ML-r²SCAN gives Au15 Mg4 Sn1 in P4/mmm, #123 a plasmonic quality −ε1/ε2 at 633 nm of 1.62.

ML-r²SCAN+rVV10 predicts that Bi3 Ge1 in P4/nmm, #129 has a plasmonic quality −ε1/ε2 at 633 nm of 0.78.

ML-r²SCAN+rVV10 predicts that C2 Ca1 Li3 in Fm-3m, #225 has a plasmonic quality −ε1/ε2 at 633 nm of 0.80.

ML-r²SCAN gives Ga1 Mg1 Pt2 Sr1 in I-4m2, #119 a plasmonic quality −ε1/ε2 at 633 nm of 0.48.

ML-r²SCAN predicts that B4 La1 Nb1 in P6/mmm, #191 has a plasmonic quality −ε1/ε2 at 633 nm of 0.04.

ML-r²SCAN predicts that Hg1 La1 Pd1 in P-62m, #189 has a plasmonic quality −ε1/ε2 at 633 nm of 0.26.

ML-r²SCAN gives Ag3 Hf5 La2 in P-4m2, #115 a plasmonic quality −ε1/ε2 at 633 nm of 0.23.

ML-r²SCAN gives Ga2 Pd1 Pt1 in P2_1, #4 a plasmonic quality −ε1/ε2 at 633 nm of 0.00.